A fitted model's guesses

| formula | space group | theory | result |
|---|---|---|---|
| Mo₂CoNa₂K₃Br₁₃ | No. 10 | ML-r²SCAN+U | E_form -1.33 eV per atom |
| AuTi₅ | No. 123 | ML-r2SCAN | ρ(300 K) 64 μΩ·cm |